Surrogate-model predictions

Q: What does estimated r²SCAN+rVV10 give for P63/mmc YCuO2(10-10) on I-42d MgSiAs2(100)?
A: The work of separation per unit area is 0.99 J/m2.

Task: estimate the estimated r²SCAN+rVV10 result for a film of cubic YRh2(110) on cubic ZrO2(110) (remark: this method failed a lab check: work of separation).
Answer: work of separation per unit area 2.39 J/m2

Q: What does estimated r²SCAN+rVV10 give for a film of cubic V3Ge(100) on tetragonal MoO2(001)?
A: The work of separation per unit area is 3.68 J/m2.

Task: estimate the estimated r²SCAN+rVV10 result for a film of orthorhombic LaRh(010) on cubic InP(100) (remark: this method failed a lab check: work of separation).
Answer: work of separation per unit area 2.83 J/m2

Q: What does estimated r²SCAN+rVV10 give for R-3c Zr3O(10-11) on P6/mmm ZrB2(11-20)?
A: The work of separation per unit area is 3.9 J/m2.

Q: What does estimated r²SCAN+rVV10 give for a film of orthorhombic ZrTe5(010) on cubic BeTe(111)A (remark: this method failed a lab check: work of separation)?
A: The work of separation per unit area is 0.38 J/m2.

Q: What does estimated r²SCAN+rVV10 give for a film of hexagonal Hf(10-11) on cubic NiAl(110)?
A: The work of separation per unit area is 3.73 J/m2.

Task: estimate the estimated r²SCAN+rVV10 result for a film of cubic Y2O3(110) on orthorhombic LaLuO3(001).
Answer: work of separation per unit area 1.49 J/m2

Q: What does estimated r²SCAN+rVV10 give for a film of orthorhombic NiGe(101) on orthorhombic Ag5SbS4(010) (remark: this method failed a lab check: work of separation)?
A: The work of separation per unit area is 1.31 J/m2.

Q: What does estimated r²SCAN+rVV10 give for R-3m Ba2NF(01-12) on P-3m1 Hf2N2S(0001)?
A: The work of separation per unit area is 0.54 J/m2.

Q: What does estimated r²SCAN+rVV10 give for a film of cubic Mo3Ga(110) on tetragonal AgGaTe2(110) (remark: this method failed a lab check: work of separation)?
A: The work of separation per unit area is 2.79 J/m2.

Task: estimate the estimated r²SCAN+rVV10 result for the Ti2N(110) (anti-rutile structure)/Sn(100) interface (remark: this method has passed no lab check, and failed one on pairs that react).
Answer: interface separation energy 2.7 J/m2

Task: estimate the estimated r²SCAN+rVV10 result for a film of rhombohedral Ni3C(01-12) on rhombohedral ZnTiO3(0001) (remark: this method failed a lab check: work of separation).
Answer: work of separation per unit area 2.37 J/m2

Q: What does estimated r²SCAN+rVV10 give for a film of hexagonal CdBr2(0001) [4H polytype] on tetragonal Pr2O2Te(101)?
A: The work of separation per unit area is 0.3 J/m2.

Task: estimate the estimated r²SCAN+rVV10 result for a film of hexagonal Pt2Si3(10-10) on cubic Co3O4(100) (remark: this method failed a lab check: work of separation).
Answer: work of separation per unit area 3.29 J/m2

Task: estimate the estimated r²SCAN+rVV10 result for the Ta2C(01−11) (anti-CdI2 structure)/Ga(010) interface (remark: this method has passed no lab check, and failed one on pairs that react).
Answer: interface separation energy 2.7 J/m2

Q: What does estimated r²SCAN+rVV10 give for a film of cubic TbN(100) on tetragonal ZnSnSb2(110)?
A: The work of separation per unit area is 0.77 J/m2.

Q: What does estimated r²SCAN+rVV10 give for a film of tetragonal In(001) on hexagonal Ti5Si3(10-10)?
A: The work of separation per unit area is 2.64 J/m2.

Task: estimate the estimated r²SCAN+rVV10 result for a film of cubic MgAg(110) on rhombohedral CuCrO2(1-102) (remark: this method failed a lab check: work of separation).
Answer: work of separation per unit area 1.29 J/m2

Q: What does estimated r²SCAN+rVV10 give for a film of cubic CrN(100) on cubic GeTe(100)?
A: The work of separation per unit area is 0.82 J/m2.

Q: What does estimated r²SCAN+rVV10 give for a film of hexagonal TaB2(0001) on cubic Na(110)?
A: The work of separation per unit area is 1.76 J/m2.

Task: estimate the estimated r²SCAN+rVV10 result for a film of tetragonal Sn(100) on hexagonal ZrNi3(10-11).
Answer: work of separation per unit area 3.39 J/m2

Task: estimate the estimated r²SCAN+rVV10 result for a film of orthorhombic TaNi3(010) on hexagonal LiPd(10-10).
Answer: work of separation per unit area 3.82 J/m2

Task: estimate the estimated r²SCAN+rVV10 result for a film of GaSe(0001) [P63/mmc] on cubic SiC2N4(110).
Answer: work of separation per unit area 0.06 J/m2

Q: What does estimated r²SCAN+rVV10 give for a film of cubic Pt(110) on cubic Ca3SnO(110) (remark: this method failed a lab check: work of separation)?
A: The work of separation per unit area is 3.04 J/m2.

Q: What does estimated r²SCAN+rVV10 give for Fm-3m ThP(100) on I-42d AgAlSe2(101) (remark: this method failed a lab check: work of separation)?
A: The work of separation per unit area is 1.01 J/m2.

Q: What does estimated r²SCAN+rVV10 give for R-3c Ti2O3(11-20) on C2/m Zn2V2O7(111) (remark: this method failed a lab check: work of separation)?
A: The work of separation per unit area is 2.26 J/m2.

Q: What does estimated r²SCAN+rVV10 give for a film of hexagonal BeO(11-20) on orthorhombic LiC(101)?
A: The work of separation per unit area is 0.38 J/m2.

Task: estimate the estimated r²SCAN+rVV10 result for a film of rhombohedral GeTe(11-20) on orthorhombic MgGeN2(100).
Answer: work of separation per unit area 1.03 J/m2

Q: What does estimated r²SCAN+rVV10 give for a film of tetragonal RuO2(100) on orthorhombic Ag2SiO3(011) (remark: this method failed a lab check: work of separation)?
A: The work of separation per unit area is 1.32 J/m2.

Task: estimate the estimated r²SCAN+rVV10 result for a film of hexagonal Nb4AlC3(0001) on tetragonal ZnGa2Se4(001) (remark: this method failed a lab check: work of separation).
Answer: work of separation per unit area 3.23 J/m2

Task: estimate the estimated r²SCAN+rVV10 result for P63/mmc NbSe2(0001) on Pnma SrY2O4(100) (remark: this method failed a lab check: work of separation).
Answer: work of separation per unit area 0.58 J/m2